crystal; symmetry; theory; remark; estimated band gap [eV]
MnPo; R3m, No. 160; ML-r2SCAN+rVV10; -; 1.0
Mg2AuIn2; I4/mmm; ML-r²SCAN; -; 0.0
Ba4PbSb2; I-42d, No. 122; ML-r²SCAN; -; 0.8
La10Co9Si3Ni6Ge17; P-4, No. 81; ML-r²SCAN; -; 0.0
ordered Hf0.5Zr0.5; Pmma, No. 51; ML-r²SCAN; -; 0.0
CaHfMgSb3; I4/m; ML-r2SCAN+rVV10; -; 0.0
CdGaGeAs3; C2; ML-r2SCAN+rVV10; -; 0.2
LaCa4Rh; Pmma, No. 51; ML-r²SCAN; -; 0.0
La4PH4S5Cl3; C2/m; ML-r2SCAN+rVV10; -; 2.9
Y5Ti7V7Si9Pt7; F-43m, No. 216; ML-r²SCAN; -; 0.0
K8Pr6Se3S12; P2, No. 3; ML-r2SCAN+rVV10; 4f levels left out; 0.9
BeZnInGeTe2; P-4m2, No. 115; ML-r2SCAN+rVV10; -; 0.0